Machine-learning estimates, not calculations

estimated r2SCAN+rVV10 gives CuTe (001) (Pmmn)/NbN (10-11) (P-6m2) a W_sep of 2.05 J/m2.

estimated r2SCAN+rVV10 predicts that GaP (110) (F-43m)/RuAs2 (010) (Pnnm) has a W_sep of 1.74 J/m2.

estimated r2SCAN+rVV10 gives MoSi2 (001) (I4/mmm)/Pr2O3 (110) (Ia-3) (remark: this method failed a lab check: work of separation) a W_sep of 1.67 J/m2.

estimated r2SCAN+rVV10 gives RbTmS2 (0001) (R-3m)/SrMg2Sb2 (0001) (P-3m1) a W_sep of 0.22 J/m2.

estimated r2SCAN+rVV10 predicts that Fd-3m Lu2Ti2O7(110) on F-43m LiZnP(110) has a W_sep of 0.66 J/m2.

estimated r2SCAN+rVV10 predicts that SiS2 (010) (Ibam)/Pb2ZrTiO6 (100) (I4mm) [perovskite (110)] has a W_sep of 0.31 J/m2.

estimated r2SCAN+rVV10 gives BN (0001) (P63/mmc)/MgBe2N2 (0001) (P-3m1) a W_sep of 0.29 J/m2.

estimated r2SCAN+rVV10 predicts that CoSn (10-10) (P6/mmm)/KDyS2 (10-14) (R-3m) (remark: this method failed a lab check: work of separation) has a W_sep of 1.08 J/m2.

estimated r2SCAN+rVV10 predicts that CuAl (11-2) (C2/m)/TiTc (110) (Pm-3m) has a W_sep of 4 J/m2.

estimated r2SCAN+rVV10 predicts that NaCl (110) (Fm-3m)/CaIn2P2 (10-10) (P63/mmc) has a W_sep of 0.38 J/m2.

estimated r2SCAN+rVV10 gives Fe (110) (Im-3m)/V2AlC (10-10) (P63/mmc) a W_sep of 2.94 J/m2.

estimated r2SCAN+rVV10 gives SrMg (100) (Pm-3m)/KBr (100) (Fm-3m) (remark: this method failed a lab check: work of separation) a W_sep of 0.24 J/m2.

estimated r2SCAN+rVV10 predicts that TiN (100) (Fm-3m)/Mg (10-10) (P63/mmc) has a W_sep of 1.12 J/m2.

estimated r2SCAN+rVV10 predicts that NbAs2 (10-1) (C2/m)/Pt2Si3 (0001) (P63/mmc) has a W_sep of 1.63 J/m2.

estimated r2SCAN+rVV10 predicts that Ag (111) (Fm-3m)/VH2 (110) (Fm-3m) has a W_sep of 1.83 J/m2.

estimated r2SCAN+rVV10 predicts that TaO2 (100) (P42/mnm)/SbI3 (0001) (R-3) (remark: this method failed a lab check: work of separation) has a W_sep of 0.23 J/m2.

estimated r2SCAN+rVV10 gives VN (100) (Fm-3m)/ZrB12 (110) (Fm-3m) a W_sep of 2.38 J/m2.

estimated r2SCAN+rVV10 predicts that LuIr2 (110) (Fd-3m)/Cu2GeS3 (010) (Cc) (remark: this method failed a lab check: work of separation) has a W_sep of 2.74 J/m2.

estimated r2SCAN+rVV10 predicts that Bi (0001) (R-3m)/Fe4N (100) (Pm-3m) has a W_sep of 1.81 J/m2.

estimated r2SCAN+rVV10 predicts that CuS (0001) (P63/mmc)/NbGe2 (10-10) (P6222) has a W_sep of 2.12 J/m2.

estimated r2SCAN+rVV10 gives Pm-3m TbMg(110) on P4/nmm InBi(001) a W_sep of 1.57 J/m2.

estimated r2SCAN+rVV10 predicts that Pn-3m Cu2O(111) on Fd-3m ZnAl2O4(111) has a W_sep of 2.08 J/m2.

estimated r2SCAN+rVV10 predicts that the Cu (111)/OsO2 (101) interface (remark: this method has passed no lab check, and failed one on pairs that react) has a W_sep of 1.84 J/m2.

estimated r2SCAN+rVV10 gives Ni3Se2 (01-12) (R32)/HfB12 (110) (Fm-3m) a W_sep of 2.38 J/m2.

estimated r2SCAN+rVV10 predicts that Fd-3m MgCu2(110) on Fm-3m GeTe(100) (remark: this method failed a lab check: work of separation) has a W_sep of 1.72 J/m2.

estimated r2SCAN+rVV10 predicts that BaNbO3 (110) (Pm-3m)/Fe (100) (Im-3m) has a W_sep of 1.97 J/m2.

estimated r2SCAN+rVV10 gives Fm-3m Co2MnSn(100) on F-43m SiGe(110) (remark: this method failed a lab check: work of separation) a W_sep of 3.47 J/m2.

estimated r2SCAN+rVV10 gives Ti5Si4 (100) (P41212)/RbDyS2 (0001) (R-3m) (remark: this method failed a lab check: work of separation) a W_sep of 0.41 J/m2.

estimated r2SCAN+rVV10 gives Ta2C (0001) (P-3m1)/LaNi2 (100) (Fd-3m) a W_sep of 3.85 J/m2.

estimated r2SCAN+rVV10 predicts that Ba3P14 (010) (P21/c)/SnO2 (110) (P42/mnm) has a W_sep of 1.13 J/m2.

estimated r2SCAN+rVV10 gives R-3m SrSn2As2(0001) on Pm-3n Nb3Te(111) a W_sep of 2.14 J/m2.

estimated r2SCAN+rVV10 predicts that Cu2SiSe3 (010) (Cc)/BN (110) (F-43m) has a W_sep of 0.3 J/m2.